# Estimates from a network trained on simulations for materials that may not exist (not simulated directly)

Calculations on a Hf2Fe4CoInB2(221) slab (P4/mbm) with ML-r2SCAN meta-GGA yield an E_ads(O) from r2SCAN of -2.21 eV.
Calculations on C8H8BF2LiP2O4 (P21/m) with ML-r2SCAN+rVV10 yield a compression modulus of 14.0 GPa.
Calculations on Fr2TlF5 (P4/mmm) with ML-r2SCAN meta-GGA yield an effective mass of electrons of 0.73 m_e.
Calculations on SrAu3Sc4O12 (Im-3) with ML-r2SCAN meta-GGA yield a plasma frequency ωp of 1.09 eV.